Approximate values from a learned model for real and hypothetical materials (not simulated directly).

trigonal Ti₈ZnCa₇Te₈O₄₈ (#149) / ML-DFT (r2SCAN) / strongest infrared line's intensity 6203 km/mol
cubic Na₃OF (#221) / ML-DFT (r2SCAN) / mean longitudinal polar phonon 43.2 meV
hexagonal ReSrH₉ (#194) / ML-DFT (r2SCAN) / hole mass (along c) 0.80 m_e
tetragonal Au₁₄IrAg₂Fe₇ (#139) / ML-DFT (r2SCAN) / reflectance (450 nm) 55.7 %
rhombohedral IrBi₂NaO₆ (#146) / ML-DFT (r2SCAN) / reflectance (550 nm) 17.5 %
rhombohedral Au₃InAlMg₃ (#148) / ML-DFT (r2SCAN) / longitudinal sound speed 3.81 km/s
hexagonal LuRbS₂ (#194) / ML-r2SCAN+rVV10 / vibrational free energy (200 K) 4.2 meV/atom
CaErC2 (Amm2), neutral C vacancy, C-rich / ML-DFT (r2SCAN) / unrelaxed formation energy 2.13 eV
monoclinic Lu₂SrK₂F₁₀ (#5) / ML-hybrid DFT (HSE06) / predicted least direct gap 8.83 eV
HgInSbSe (R3m) / ML-r2SCAN+rVV10 / vibrational free energy (100 K) 7.7 meV/atom
Gd8Mo3SnS4 (R-3m) / ML-r2SCAN+rVV10 / resistivity times mean free path along worst axis 55 ×10⁻¹⁶ Ω m²
La14Y3In12CuRh10 (P-3m1) / ML-DFT (r2SCAN) / colour CIELAB (L*) 76.8